According to ML-r²SCAN+rVV10 with HSE06 band edges, monolayer WSSe (Se side down) on PdBi2 (remark: this method failed a lab check) has an electron injection barrier of 0.66 eV. According to ML-r²SCAN+rVV10 with HSE06 band edges, 1L Sb2Te3 supported on Zn(10-10) (remark: this method failed a lab check) has an electron injection barrier of -0.15 eV. According to ML-r²SCAN+rVV10 with HSE06 band edges, monolayer PdSe2 on Fe(100) (remark: this method failed a lab check) has an electron injection barrier of 1.21 eV. According to ML-r²SCAN+rVV10 with HSE06 band edges, 1L SnO supported on 1T-TaSe2 (remark: this method failed a lab check) has an electron injection barrier of 2.66 eV. At the ML-r²SCAN+rVV10 with HSE06 band edges level, 1L PbI2 supported on Pb(111) (remark: this method failed a lab check) shows an electron injection barrier of -0.30 eV. At the ML-r²SCAN+rVV10 with HSE06 band edges level, 1L GeS supported on Co(10-10) (remark: this method failed a lab check) shows an electron injection barrier of 0.84 eV. At the ML-r²SCAN+rVV10 with HSE06 band edges level, 1L PdS2 supported on Cu(111) (remark: this method failed a lab check) shows an electron injection barrier of 0.58 eV. According to ML-r²SCAN+rVV10 with HSE06 band edges, 1L ZrS2 supported on RhTe2 (remark: this method failed a lab check) has an electron injection barrier of 0.31 eV. According to ML-r²SCAN+rVV10 with HSE06 band edges, monolayer PtS2 on HfTe2 (remark: this method failed a lab check) has an electron injection barrier of 0.68 eV. According to ML-r²SCAN+rVV10 with HSE06 band edges, monolayer arsenene on Cr(110) (remark: this method failed a lab check) has an electron injection barrier of 0.84 eV. At the ML-r²SCAN+rVV10 with HSE06 band edges level, monolayer SnO on Al(110) (remark: this method failed a lab check) shows an electron injection barrier of 1.63 eV. According to ML-r²SCAN+rVV10 with HSE06 band edges, 1L PtTe2 supported on HfTe2 (remark: this method failed a lab check) has an electron injection barrier of 0.85 eV.